Within ML-r2SCAN meta-GGA, the Cr6Ni (001) surface (space group Cmme) is found to have a surface energy of 2.16 J m-2.
Within ML-r2SCAN+rVV10 with HSE06 band edges, dysprosium incorporated on the indium sublattice in AlInTe₃ (space group #9) (under the most favorable growth conditions for the defect) (remark: further charges may be stable) is found to have an E_form (E_F at midgap) of 1.34 eV.